crystal, space group, theory, bulk modulus [GPa]
NaFe21O32, "C2, No. 5", ML-r²SCAN+U, 174